Machine-learning estimates for known or invented materials

With ML-r2SCAN+rVV10, we obtain for the As(0001)/PtS2 monolayer junction an unrelaxed work of separation W_sep of 0.3 J/m2.
Calculations on the junction between InAs and Hg0.1875Zn0.6875Cd0.125Se, pseudomorphic on InP(001) with ML-HSE06 with spin–orbit coupling (remark: this method failed a lab check) yield a valence band offset Ev(InAs) − Ev(Hg0.1875Zn0.6875Cd0.125Se) of 0.8 eV.
Calculations on Ca3Pt8Cu (R3m) with ML-r2SCAN yield a plasma frequency of 4.3 eV.
With ML-r2SCAN, we obtain for the Mo host with H solute at T = 450 K a Gibbs free energy of grain boundary segregation of -0.9 eV.
Calculations on P-31m BaSb2O6(11-20) on F-43m AlP(110) with ML-r2SCAN+rVV10 (remark: this method failed a lab check) yield a W_sep of 1.9 J/m2.
Calculations on a dilute Al solute in Pt with ML-r2SCAN yield a solution enthalpy referenced to the pure solute element of -3.0 eV.
With ML-r2SCAN+rVV10, we obtain for C6H10Cl2N2O (No. 2) a CBM effective mass of 6 mₑ.
Calculations on a substitutional magnesium impurity at the yttrium site (MgY) in YAl3(BO3)4 (No. 155) with ML-r2SCAN with HSE06 band edges (remark: further charges may be stable) yield a (+/0) defect level above the top of the valence band of 0.6 eV.
Calculations on amorphous Al52Te48 with ML-r2SCAN (remark: a learned potential made the glass) yield a static dielectric constant of 12.
Calculations on CdLaAsS (No. 25) with ML-r2SCAN yield an ion-clamped dielectric constant (r²SCAN) of 10.
With ML-r2SCAN+rVV10, we obtain for the (01-12) surface of Y3HgSe2 (P-3m1) a work function Φ of 3.2 eV.
Calculations on the (11-1) surface of Be2Ge2As3P (C2) with ML-r2SCAN+rVV10 yield an E_surf of 1.1 J/m2.
Calculations on the (1 0 0) face of Au3TaSe4 (No. 215) with ML-r2SCAN+rVV10 yield an ionization energy of 4.6 eV.
With ML-r2SCAN, we obtain for Si2AgBP2N2 (I-42m) an average linear thermal expansion coefficient at 300 K of 5 10⁻⁶/K.
Calculations on Ba3Si6O7(CN2)2N4 (No. 1) with ML-PBE0 (remark: without LO-TO splitting) yield a top zone-centre optical mode of 2229 cm^-1.
Calculations on the (0 1 0) face of BaMg2Cd2CuBi4 (No. 8) with ML-r2SCAN+rVV10 yield a work function Φ of 4.0 eV.
With ML-r2SCAN, we obtain for largely disordered La3Pt on amorphous HfO2 with 7 O/nm² between them (remark: a learned potential made the glass) an unrelaxed work of separation of 3.6 J/m2.
Calculations on a film of NbPd3 on H-terminated diamond(111) with ML-r2SCAN yield a specific interface energy γi of 0.7 J/m2.
Calculations on BiSc0.5In0.5O3/Sr0.5Pb0.5Sn0.75Ge0.25O3 on LaAl0.5Ga0.5O3(001) with an ML model of a dielectric-dependent hybrid with spin–orbit coupling (remark: this method failed a lab check) yield a valence band offset Ev(BiSc0.5In0.5O3) − Ev(Sr0.5Pb0.5Sn0.75Ge0.25O3) of 0.4 eV.
Calculations on the junction between InxGa1−xAs (x = 0.9375) and InxAl1−xAs (x = 0.625), pseudomorphic on InAs0.625P0.375(001) with ML-HSE06 with spin–orbit coupling (remark: this method failed a lab check) yield a conduction band offset Ec(In0.625Al0.375As) − Ec(In0.9375Ga0.0625As) of 0.5 eV.
Calculations on Au in Ru at 800 K with ML-r2SCAN yield a Gibbs free energy of grain boundary segregation of -0.7 eV.
Calculations on Ag2Rh2TiS6 (No. 12) with ML-r2SCAN yield a CBM effective mass of 1.1 mₑ.
With ML-r2SCAN+rVV10 with HSE06 band edges, we obtain for orthorhombic Sr3P4(110) on top of B1 MgO(100) a valence band offset Ev(Sr3P4) − Ev(MgO) of 2.9 eV.
Calculations on amorphous Sb39Si35Te26 with ML-r2SCAN+rVV10 (remark: a learned potential made the glass) yield an elastic modulus of 35 GPa.